Estimated by a model fitted to DFT

We ran ML-estimated DFT-HSE06 on Mn on Hf's site next to interstitial F in monoclinic HfO2 [P21/c] and found that its binding energy (positive if they attract) (Fermi level at the host's own trapped hole's level) is -0.27 eV.